Estimated by a model fitted to DFT

crystal	method	remark	W_sep [J/m2]
anti-ThCr2Si2-type Gd2BiO2(101) on tetragonal TeO2(100)	ML-r2SCAN+rVV10	this method failed a lab check: work of separation	1.25
hexagonal La(0001) on tetragonal Nb21S8(100)	ML-r2SCAN+rVV10	-	2.53
orthorhombic IrGe(101) on hexagonal Co(0001)	ML-r2SCAN+rVV10	-	3.76
cubic GaSb(100) on cubic BaSnO3(110)	ML-r2SCAN+rVV10	-	1.17
Fm-3m MgO(100) on P-1 CaGe2O5(100)	ML-r2SCAN+rVV10	-	0.6
orthorhombic Nb2C(100) on tetragonal GeO2(100)	ML-r2SCAN+rVV10	this method failed a lab check: work of separation	2.58
Ni(111) on YAlO3(100) (orthorhombic perovskite structure)	ML-r2SCAN+rVV10	this method failed a lab check: a work of adhesion's change between two substrates	1.51
Ru(0001)/rutile-structured GeO2(100)	ML-r2SCAN+rVV10	this method failed a lab check: a work of adhesion's change between two substrates	1.53
CaCu5-type ThIr5(0001) on cubic CdTe(110)	ML-r2SCAN+rVV10	this method failed a lab check: work of separation	2.08
P63/mmc Ti3Al(0001) on P42/n Nb3Si(110)	ML-r2SCAN+rVV10	-	4.35
tetragonal WSi2(001) on hexagonal ZnS(10-10)	ML-r2SCAN+rVV10	this method failed a lab check: work of separation	1.15
rhombohedral As(0001) on rhombohedral Ga2O3(0001)	ML-r2SCAN+rVV10	this method failed a lab check: work of separation	0.44
L21 Co2MnAl(100) on tetragonal Cu2CdSnS4(001)	ML-r2SCAN+rVV10	this method failed a lab check: work of separation	2.16
Ir(111)/YF3(010)	ML-r2SCAN+rVV10	this method failed a lab check: a work of adhesion's change between two substrates	0.43
pyrite-type PdAs2(110) on cation-ordered rock-salt Li3NbO4(110)	ML-r2SCAN+rVV10	this method failed a lab check: work of separation	0.61
P213 PtAl(100) on R-3m SrNiF6(10-10)	ML-r2SCAN+rVV10	this method failed a lab check: work of separation	2.06
cubic LaPt2(111) on fcc Pt(110)	ML-r2SCAN+rVV10	-	4.64
hexagonal TiB2(10-11) on tetragonal PbTiO3(100)	ML-r2SCAN+rVV10	this method failed a lab check: work of separation	2.09
CsCl-type TbZn(110) on rhombohedral CsGeI3(11-20)	ML-r2SCAN+rVV10	this method failed a lab check: work of separation	1.44
hexagonal TaS2(0001) on cubic ZrB12(111)	ML-r2SCAN+rVV10	-	1.49
fcc Ni(100) on tetragonal Sn(100)	ML-r2SCAN+rVV10	-	3.08
orthorhombic BaSiO3(001) on cubic GeTe(110)	ML-r2SCAN+rVV10	-	0.44
Au(001)/Sr-terminated SrHfO3(101)	ML-r2SCAN+rVV10	this method failed a lab check: a work of adhesion's change between two substrates	0.95
Cmcm NiB(111) on Fddd TiGe2(111)	ML-r2SCAN+rVV10	-	2.12
bcc Cs(111) on rock-salt MgO(100)	ML-r2SCAN+rVV10	this method failed a lab check: work of separation	0.22
hexagonal Ru(0001) on rhombohedral Ca2Pt3O8(0001)	ML-r2SCAN+rVV10	this method failed a lab check: work of separation	0.79
hexagonal Cd(10-11) on cubic SrZrO3(110)	ML-r2SCAN+rVV10	this method failed a lab check: work of separation	0.71
R-3m PtCoO2(0001) on Pnma BiF3(100)	ML-r2SCAN+rVV10	this method failed a lab check: work of separation	2.09
γ′-Cu3Al(021) on tetragonal SrAu2O4(110)	ML-r2SCAN+rVV10	this method failed a lab check: work of separation	3.61
Pm-3m SrHg(100) on I41/amd TiO2(101)	ML-r2SCAN+rVV10	this method failed a lab check: work of separation	1.94
P4/mcc NbTe4(100) on P6222 NbSi2(10-10)	ML-r2SCAN+rVV10	-	1.55
C15 YNi2(111) on TaN(11-20) (P-6m2)	ML-r2SCAN+rVV10	-	3.78